Machine-learning estimates for materials that may not exist (not calculations)

ML-HSE06 run on Ca4MnSe5 [I-4, #82] finished: predicted VBM–CBM gap = 3.65 eV
ML-HSE06 run on MgAlBi2 [C2/m] finished: predicted VBM–CBM gap = 0.00 eV
ML-HSE06 run on CsAg2IrCl8 [P-1, #2] finished: predicted VBM–CBM gap = 0.15 eV
ML-HSE06 run on Li3SiSe4 [P-1, #2] finished: predicted VBM–CBM gap = 2.57 eV
ML-HSE06 run on CrRh3O6 [Pc, #7] finished: predicted VBM–CBM gap = 2.58 eV
ML-HSE06 run on Pd5In6 [Immm] finished: predicted VBM–CBM gap = 0.00 eV
ML-HSE06 run on K2Ag4Se3 [C2/m, #12] finished: predicted VBM–CBM gap = 0.50 eV
ML-HSE06 run on Fr5Cs5LaScTe8 [P3, #143] finished: predicted VBM–CBM gap = 2.60 eV
ML-HSE06 run on AuNiS2 [P63/mmc, #194] finished: predicted VBM–CBM gap = 0.00 eV
ML-evGW0 run on ZnZrSe3 [P-3m1, #164] finished: predicted VBM–CBM gap = 1.32 eV
ML-HSE06 run on VW2Te2S4 [P3m1] finished: predicted VBM–CBM gap = 0.00 eV
ML-G0W0 with spin-orbit coupling run on BeAl2SiO6 [P42/nmc] finished: predicted VBM–CBM gap = 9.39 eV
ML-HSE06 run on AlHgPbSIBr4 [C222] finished: predicted VBM–CBM gap = 3.09 eV
ML-HSE06 run on MnPtSbO6 [P21/c, #14] finished: predicted VBM–CBM gap = 1.70 eV
ML-HSE06 run on NaInSe2 [P3m1, #156] finished: predicted VBM–CBM gap = 1.44 eV
ML-GW (G₀W₀@r2SCAN) run on Tl2Mn2O7 [Fd-3m, #227] finished: predicted VBM–CBM gap = 1.16 eV
ML-HSE06 run on CuGa5O9 [P321, #150] finished: predicted VBM–CBM gap = 2.57 eV
ML-HSE06 run on Sc2H6B3C3P5O20 [Cc, #9] finished: predicted VBM–CBM gap = 5.79 eV
ML-HSE06 run on K4Sr4Ag2Ge4O15 [P2, #3] finished: predicted VBM–CBM gap = 3.44 eV
ML-HSE06 run on Ni11Ge2Te4 [P4mm, #99] finished: predicted VBM–CBM gap = 0.00 eV
ML-HSE06 run on HgC2N4 [P63/mmc, #194] finished: predicted VBM–CBM gap = 3.23 eV
ML-HSE06 run on Y3MgCd3Se8 [R-3m, #166] finished: predicted VBM–CBM gap = 0.00 eV
ML-HSE06 run on KNaBe4As2H4 [Cmcm, #63] finished: predicted VBM–CBM gap = 3.10 eV
ML-HSE06 run on Gd3Si2S4ClO4 [C2/c] finished: predicted VBM–CBM gap = 4.07 eV
ML-HSE06 run on As2S3 [P21/m, #11] finished: predicted VBM–CBM gap = 1.45 eV
ML-HSE06 run on NiNb2O6 [R3, #146] finished: predicted VBM–CBM gap = 4.15 eV
ML-HSE06 run on Al5Cu6NiB3S16 [I-4, #82] finished: predicted VBM–CBM gap = 1.78 eV
ML-HSE06 run on K2Tl2PtO6 [C2/m, #12] finished: predicted VBM–CBM gap = 2.41 eV
ML-HSE06 run on ZnAlVO4 [Imma] finished: predicted VBM–CBM gap = 2.83 eV
ML-HSE06 run on C16H8BrClF3NO [P-1, #2] finished: predicted VBM–CBM gap = 3.38 eV
an ML model of an optimally tuned hybrid with spin-orbit coupling run on Na2MgHfO4 [P-4m2] finished: predicted VBM–CBM gap = 6.43 eV
ML-HSE06 run on NaAu(BiN3S2)2·3H2O [P-1, #2] finished: predicted VBM–CBM gap = 3.06 eV